h-BN monolayer supported on Pt (111) by ML-r2SCAN+rVV10 → work of adhesion W_adh for rigid separation 0.5 J/m^2
monolayer MoS2 on TiN(100) by ML-r2SCAN+rVV10 → work of adhesion W_adh for rigid separation 0.8 J/m^2
monolayer WSi2N4 on NbC(100) by ML-r2SCAN+rVV10 → work of adhesion W_adh for rigid separation 0.4 J/m^2
BiOBr monolayer supported on Ta₂Se by ML-r2SCAN+rVV10 → work of adhesion W_adh for rigid separation 0.3 J/m^2
h-BN monolayer supported on TaC (100) by ML-r2SCAN+rVV10 → work of adhesion W_adh for rigid separation 0.4 J/m^2
monolayer α-In2Se3 (octahedral In down) on Co(10-10) by ML-r2SCAN+rVV10 → work of adhesion W_adh for rigid separation 3.1 J/m^2
PdS₂ monolayer supported on Ti (11-20) by ML-r2SCAN+rVV10 → work of adhesion W_adh for rigid separation 7.5 J/m^2
Bi₂Te₃ monolayer supported on AuIn₂ (111) by ML-r2SCAN+rVV10 → work of adhesion W_adh for rigid separation 0.5 J/m^2
Bi₂Se₃ monolayer supported on Os (10-10) by ML-r2SCAN+rVV10 → work of adhesion W_adh for rigid separation 4.2 J/m^2
Sb₂Te₃ monolayer supported on CuZn (110) by ML-r2SCAN+rVV10 → work of adhesion W_adh for rigid separation 0.8 J/m^2
WSSe monolayer (Se side down) supported on Ir (100) by ML-r2SCAN+rVV10 → work of adhesion W_adh for rigid separation 1.4 J/m^2
SnS monolayer supported on Y (10-10) by ML-r2SCAN+rVV10 → work of adhesion W_adh for rigid separation 4.5 J/m^2
monolayer WSSe (S side down) on CoSi2(110) by ML-r2SCAN+rVV10 → work of adhesion W_adh for rigid separation 0.6 J/m^2
Bi₂Te₃ monolayer supported on Sn (100) by ML-r2SCAN+rVV10 → work of adhesion W_adh for rigid separation 0.4 J/m^2
GeSe monolayer supported on Au (110) by ML-r2SCAN+rVV10 → work of adhesion W_adh for rigid separation 1.1 J/m^2
monolayer ZrS3 on Pt3Sn(111) by ML-r2SCAN+rVV10 → work of adhesion W_adh for rigid separation 0.9 J/m^2
WS₂ monolayer supported on Ag (111) by ML-r2SCAN+rVV10 → work of adhesion W_adh for rigid separation 0.6 J/m^2
BiOBr monolayer supported on VTe₂ by ML-r2SCAN+rVV10 → work of adhesion W_adh for rigid separation 0.2 J/m^2
GaSe monolayer supported on Ca₂N by ML-r2SCAN+rVV10 → work of adhesion W_adh for rigid separation 1.5 J/m^2
SnO monolayer supported on W (110) by ML-r2SCAN+rVV10 → work of adhesion W_adh for rigid separation 1.9 J/m^2
α-In₂Se₃ monolayer (tetrahedral In down) supported on Ni (111) by ML-r2SCAN+rVV10 → work of adhesion W_adh for rigid separation 1.3 J/m^2
MoTe₂ monolayer supported on AuIn₂ (111) by ML-r2SCAN+rVV10 → work of adhesion W_adh for rigid separation 0.5 J/m^2
MoS₂ monolayer supported on Tl (0001) by ML-r2SCAN+rVV10 → work of adhesion W_adh for rigid separation 0.5 J/m^2
monolayer SnO on HfTe2 by ML-r2SCAN+rVV10 → work of adhesion W_adh for rigid separation 0.2 J/m^2
monolayer SnO on CoSi2(111) by ML-r2SCAN+rVV10 → work of adhesion W_adh for rigid separation 1.2 J/m^2
GaTe monolayer supported on Cu₃Au (111) by ML-r2SCAN+rVV10 → work of adhesion W_adh for rigid separation 0.7 J/m^2
WSSe monolayer (Se side down) supported on Mg (10-10) by ML-r2SCAN+rVV10 → work of adhesion W_adh for rigid separation 0.4 J/m^2
monolayer WSSe (S side down) on Cu3Au(111) by ML-r2SCAN+rVV10 → work of adhesion W_adh for rigid separation 0.7 J/m^2
monolayer InSe on Tl(10-10) by ML-r2SCAN+rVV10 → work of adhesion W_adh for rigid separation 0.4 J/m^2
monolayer GeSe on Zn(0001) by ML-r2SCAN+rVV10 → work of adhesion W_adh for rigid separation 0.6 J/m^2
monolayer PdSe2 on Au(100) by ML-r2SCAN+rVV10 → work of adhesion W_adh for rigid separation 1.0 J/m^2
SnS₂ monolayer supported on Cd (0001) by ML-r2SCAN+rVV10 → work of adhesion W_adh for rigid separation 0.5 J/m^2